Machine-learning estimates, not calculations

When a Sn atom occupying a Ge site paired with substitutional Zn on the Ge sublattice in diamond-cubic Ge (space group Fd-3m) is calculated with estimated HSE06, the binding energy (positive if they attract) (Sn_Ge(0) + Zn_Ge(-2) → Sn_Ge–Zn_Ge(-2)) is -0.08 eV.

When a Li atom occupying a Zn site beside a Be_In substitution in crystalline InGaZnO4, with Ga and Zn ordered in rows is calculated with surrogate HSE06 (remark: shallow levels aren't counted), the transition level for 0/-1 relative to the VBM is 0.9 eV.